Approximate values: calculated results with some random noise added.

If approximate hybrid DFT (HSE06) is used for B on Si's site next to interstitial F in 4H-SiC (P63mc) (remark: B_Si–F_i can rearrange into a lower defect), the resulting pair binding energy (neutral pair from neutral constituents, isolated defects minus complex) is about 3.74 eV.
Entry for the H_i–Ga_Mg complex in magnesium monoxide: approximate hybrid DFT (HSE06) pair binding energy (neutral pair from neutral constituents, isolated defects minus complex) = 2.86 eV.
If you need the pair binding energy (neutral pair from neutral constituents, isolated defects minus complex) for the Sr_Hf–F_O complex in ferroelectric orthorhombic hafnium(IV) oxide, approximate hybrid DFT (HSE06) gives 5.02 eV.
Next is B on Si's site next to a vacancy of N in β-Si3N4 (P63/m), where approximate hybrid DFT (HSE06) puts the pair binding energy (neutral pair from neutral constituents, isolated defects minus complex) at about 4.68 eV.
System: the H_i–Re_W complex in 2H-tungsten(IV) selenide (remark: the donor level of Re_W is probably too deep); functional: approximate hybrid DFT (HSE06); pair binding energy (neutral pair from neutral constituents, isolated defects minus complex): about 0.52 eV.
For the V_Si–N_Si complex in elemental silicon, the pair binding energy (neutral pair from neutral constituents, isolated defects minus complex) at the approximate hybrid DFT (HSE06) level of theory is about 2.44 eV.
For a system consisting of the Sn_Ga–Ge_Ga complex in β-gallium sesquioxide, the approximate hybrid DFT (HSE06) pair binding energy (neutral pair from neutral constituents, isolated defects minus complex) is about -0.14 eV.
Within the approximate hybrid DFT (HSE06) approximation, the pair binding energy (neutral pair from neutral constituents, isolated defects minus complex) for the C_i–Sn_Si complex in elemental silicon takes the value 0.3 eV.
Q: What is the approximate hybrid DFT (HSE06) pair binding energy (neutral pair from neutral constituents, isolated defects minus complex) for the N_O–Cl_O complex in alpha-aluminum(III) oxide (R-3c)? A: 5.29 eV.
Note on the C_S–C_S complex in 2H-moly disulfide (P63/mmc): pair binding energy (neutral pair from neutral constituents, isolated defects minus complex) with approximate hybrid DFT (HSE06) is 0.67 eV.
Based on approximate hybrid DFT (HSE06), the pair binding energy (neutral pair from neutral constituents, isolated defects minus complex) for the Sc_Hf–Sc_Hf complex in hafnium(IV) oxide (Pca21) is estimated at about 0.98 eV.
Approximate hybrid DFT (HSE06) | the F_i–Hf_In complex in c-diindium trioxide (remark: Hf_In–F_i can rearrange into a lower defect; F_i can rearrange into a lower defect) | pair binding energy (neutral pair from neutral constituents, isolated defects minus complex) | about 2.07 eV
